Predictions of a model fitted to DFT for known or invented materials (not simulated directly).

Task: estimate the ML-r2SCAN result for AcMg3H9 (space group P1).
Answer: estimated least direct gap 3.5 eV

Q: What does ML-HSE06 give for Ba2SrAs2 (space group C2/m)?
A: The estimated least direct gap is 1.1 eV.

Q: What does ML-HSE06 give for Ba2PO3N (space group Pnma)?
A: The estimated least direct gap is 5.0 eV.

Q: What does ML-r²SCAN+rVV10 give for Cs3MnBi2 (space group Ibam)?
A: The estimated least direct gap is 0.5 eV.

Task: estimate the ML-r2SCAN result for Na2W2O7 (space group C2/c).
Answer: estimated least direct gap 4.3 eV

Q: What does ML-r²SCAN+U give for Sr2Ru2O5 (space group Fmmm)?
A: The estimated least direct gap is 0.5 eV.

Task: estimate the ML-HSE06 result for CrMoF6 (space group Fm-3m).
Answer: estimated least direct gap 3.5 eV

Task: estimate the ML-HSE06 result for MnHf6Br12 (space group R-3).
Answer: estimated least direct gap 0.9 eV

Task: estimate the ML-r2SCAN result for CaBeTi2O6 (space group R-3m).
Answer: estimated least direct gap 3.1 eV

Q: What does ML-r²SCAN+rVV10 give for CdAl2GeP4 (space group Amm2)?
A: The estimated least direct gap is 1.6 eV.

Task: estimate the ML-r²SCAN+rVV10 result for Rb2La2CeS6 (space group C2/m).
Answer: estimated least direct gap 1.5 eV

Task: estimate the ML-r²SCAN+rVV10 result for ScTi(CN2)2N (space group C2/m).
Answer: estimated least direct gap 1.4 eV